formula, symmetry, system, theory, diffusion barrier [eV]
MgCaS2, I41/amd, "V_Ca migration, ion charge: 2, path: the easiest", ML-r²SCAN on a learned potential's paths, 1.38
Si2Ag3, Fd-3m, "Ag migration by the interstitial mechanism, path: the easiest", ML-r²SCAN on a learned potential's paths, 0.12
Mg2ScSbN4, P2/c, "Sc migration by the vacancy mechanism, charge: 3, path: the easiest", ML-r²SCAN on a learned potential's paths, 2.90
Al2Tb2LaCaGe4, P-3m1, "Ge_i migration, path: the easiest", ML-r²SCAN on a learned potential's paths, 0.68